ML-r²SCAN+rVV10 gives amorphous (Lu2O3)0.333(TiO2)0.52(ZrO2)0.147 (remark: a learned potential made the glass) a mean bond length ⟨d⟩ of 2.126 angstrom.

ML-r²SCAN+rVV10 predicts that amorphous Y68Bi32 oxide (remark: a learned potential made the glass) has a mean bond length ⟨d⟩ of 2.277 angstrom.

ML-r²SCAN+rVV10 gives amorphous Hf57Al32Zr11 oxide (remark: a learned potential made the glass) a mean bond length ⟨d⟩ of 2.037 angstrom.

ML-r²SCAN+rVV10 gives amorphous (PbO)0.55(WO3)0.45 (remark: a learned potential made the glass) a mean bond length ⟨d⟩ of 2.242 angstrom.

ML-r²SCAN+rVV10 predicts that amorphous (TiO2)0.473(SiO2)0.429(B2O3)0.099 (remark: a learned potential made the glass) has a mean bond length ⟨d⟩ of 1.713 angstrom.

ML-r²SCAN+rVV10 predicts that amorphous (ZrO2)0.8(SiO2)0.2 (remark: a learned potential made the glass) has a mean bond length ⟨d⟩ of 2.063 angstrom.

ML-r²SCAN+rVV10 predicts that amorphous Al59Si28Ni13 oxide (remark: a learned potential made the glass) has a mean bond length ⟨d⟩ of 1.781 angstrom.

ML-r²SCAN+rVV10 gives amorphous Hf0.49Zr0.24La0.13Al0.14O1.548N0.211 (remark: a learned potential made the glass) a mean bond length ⟨d⟩ of 2.153 angstrom.

ML-r²SCAN+rVV10 gives amorphous In61Mg21W11Ga7 oxide (remark: a learned potential made the glass) a mean bond length ⟨d⟩ of 2.086 angstrom.

ML-r²SCAN+rVV10 predicts that amorphous (SiO2)0.757(HfO2)0.162(P2O5)0.059(Al2O3)0.022 (remark: a learned potential made the glass) has a mean bond length ⟨d⟩ of 1.698 angstrom.

ML-r²SCAN+rVV10 gives amorphous Si0.64Al0.36O1.087N0.488 (remark: a learned potential made the glass) a mean bond length ⟨d⟩ of 1.730 angstrom.

ML-r²SCAN+rVV10 predicts that amorphous Ge56Sb19Se25 (remark: a learned potential made the glass) has a mean bond length ⟨d⟩ of 2.550 angstrom.

ML-r²SCAN+rVV10 gives amorphous Zr12Se72S16 (remark: a learned potential made the glass) a mean bond length ⟨d⟩ of 2.401 angstrom.

ML-r²SCAN+rVV10 gives amorphous (HfO2)0.92(ZrO2)0.08 (remark: a learned potential made the glass) a mean bond length ⟨d⟩ of 2.108 angstrom.

ML-r2SCAN meta-GGA gives Au74B21C5 glass (remark: a learned potential made the glass) a mean bond length ⟨d⟩ of 2.649 angstrom.

ML-r²SCAN+rVV10 gives amorphous In20Sr10Sb23Te47 (remark: a learned potential made the glass) a mean bond length ⟨d⟩ of 2.901 angstrom.

ML-r²SCAN+rVV10 gives amorphous (La2O3)0.429(GeO2)0.286(HfO2)0.286 (remark: a learned potential made the glass) a mean bond length ⟨d⟩ of 2.320 angstrom.

ML-r²SCAN+rVV10 gives amorphous As94Au6 oxynitride with 20% N (remark: a learned potential made the glass) a mean bond length ⟨d⟩ of 1.939 angstrom.

ML-r²SCAN+rVV10 predicts that amorphous TaO0.597N1.269 (remark: a learned potential made the glass) has a mean bond length ⟨d⟩ of 2.069 angstrom.

ML-r2SCAN meta-GGA gives amorphous Ni37P63 (remark: a learned potential made the glass) a mean bond length ⟨d⟩ of 2.372 angstrom.

ML-r²SCAN+rVV10 predicts that amorphous Al48Si31Zr21 oxide (remark: a learned potential made the glass) has a mean bond length ⟨d⟩ of 1.845 angstrom.

ML-r²SCAN+rVV10 gives amorphous Ni85Hf15 oxide (remark: a learned potential made the glass) a mean bond length ⟨d⟩ of 2.084 angstrom.

ML-r²SCAN+rVV10 gives amorphous As11Te21S68 (remark: a learned potential made the glass) a mean bond length ⟨d⟩ of 2.308 angstrom.

ML-r²SCAN+rVV10 gives amorphous Y57Ti43 oxide (remark: a learned potential made the glass) a mean bond length ⟨d⟩ of 2.173 angstrom.

ML-r²SCAN+rVV10 predicts that amorphous Si38C46N16 (at.%, ρ = 2.683 g/cm³) (remark: a learned potential made the glass) has a mean bond length ⟨d⟩ of 1.786 angstrom.

ML-r²SCAN+rVV10 predicts that amorphous Zr60Ni21Al19 oxide (remark: a learned potential made the glass) has a mean bond length ⟨d⟩ of 2.076 angstrom.

ML-r2SCAN meta-GGA gives amorphous Zr40Si60 (at.%) (remark: a learned potential made the glass) a mean bond length ⟨d⟩ of 2.856 angstrom.

ML-r²SCAN+rVV10 predicts that amorphous Si78B14Zr8 oxide (remark: a learned potential made the glass) has a mean bond length ⟨d⟩ of 1.627 angstrom.

ML-r²SCAN+rVV10 gives amorphous Si86Hf14 oxynitride with 18% N (remark: a learned potential made the glass) a mean bond length ⟨d⟩ of 1.726 angstrom.

ML-r²SCAN+rVV10 predicts that amorphous (SnO2)0.465(MgO)0.372(Bi2O3)0.163 (remark: a learned potential made the glass) has a mean bond length ⟨d⟩ of 2.120 angstrom.

ML-r²SCAN+rVV10 gives amorphous Ge24Sb18Te10Se48 (remark: a learned potential made the glass) a mean bond length ⟨d⟩ of 2.563 angstrom.

ML-r²SCAN+rVV10 gives amorphous Bi42As39Sb19 (remark: a learned potential made the glass) a mean bond length ⟨d⟩ of 2.782 angstrom.